These calculated values have been blurred a little, so none is exact

approximate HSE06 run on rutile GeO2, S on interstitial sites [+2] finished: diffusion barrier (along [1 1 0]) = 2.25 eV
approximate r2SCAN run on wurtzite BeO, +3 state of interstitial Cr atoms, unpaired electrons: 3 finished: migration barrier (within the (0 0 1) plane) = 1.88 eV
approximate r2SCAN run on BAs (F-43m), interstitially diffusing Br carrying total charge -1, zinc-blende finished: migration energy (in all three dimensions) = 0.69 eV
approximate HSE06 run on wurtzite ZnO, Ru interstitial, q = +3, unpaired electrons: 1 (remark: The search reached its limit of time before it had tried every likely hop, so a lower path is likelier than usual) finished: hopping barrier for long-range diffusion (in all three dimensions) = 1.68 eV
approximate HSE06 run on CaF2 (Fm-3m), Pt migration by the interstitial mechanism, fluorite-type, charge +2 finished: migration barrier (in all three dimensions) = 2 eV
approximate r2SCAN run on YF3, Na interstitial, q = +1, orthorhombic finished: migration barrier (along [0 1 0]) = 0.78 eV